formula, theory, remark, electron barrier [eV]
titanium monosilicide (110) (Pnma) on cesium auride (110) (Pm-3m), ML-r²SCAN+rVV10 with HSE06 band edges, this method failed a lab check, -0.03
cobalt (100) (Fm-3m) on copper gallium oxide (01-12) (R-3m), ML-r²SCAN+rVV10 with HSE06 band edges, this method failed a lab check, 0.93
titanium nitride (100) (Fm-3m) on Ge2As2Te5 (0001) (P-3m1), ML-r²SCAN+rVV10 with HSE06 band edges, this method failed a lab check, -0.16
nickel disilicide (110) (Fm-3m) on SrCuAs (0001) (P63/mmc), ML-r²SCAN+rVV10 with HSE06 band edges, this method failed a lab check, 0.76
R-3m Sb(0001) on I41/a CaWO4(001), ML-r²SCAN+rVV10 with HSE06 band edges, this method failed a lab check, 1.29
titanium (0001) (P63/mmc) on lanthanum oxychloride (001) (P4/nmm), ML-r²SCAN+rVV10 with HSE06 band edges, this method failed a lab check, 1.11
I4/mcm Nb5Si3(110) on Fm-3m CaSe(100), ML-r²SCAN+rVV10 with HSE06 band edges, this method failed a lab check, 0.42
C2/c Cu6Sn5(110) on P4/nmm Bi2OS2(001), ML-r²SCAN+rVV10 with HSE06 band edges, this method failed a lab check, -0.36
BiTi8O7 (010) (Cmmm) on Si3Ge (210) (P-4m2) [diamond structure (310)], ML-r²SCAN+rVV10 with HSE06 band edges, this method failed a lab check, 0.52
TiW (100) (Fd-3m) [bcc (100)] on InGaSb2 (001) (P-4m2) [zincblende (100)], ML-r²SCAN+rVV10 with HSE06 band edges, this method failed a lab check, 0.07
nickel (100) (Fm-3m) on rubidium calcium fluoride (110) (Pm-3m), ML-r²SCAN+rVV10 with HSE06 band edges, this method failed a lab check, 2.78
ruthenium aluminide (100) (Pm-3m) on cadmium cyanamide (01-12) (R-3m), ML-r²SCAN+rVV10 with HSE06 band edges, this method failed a lab check, 1.82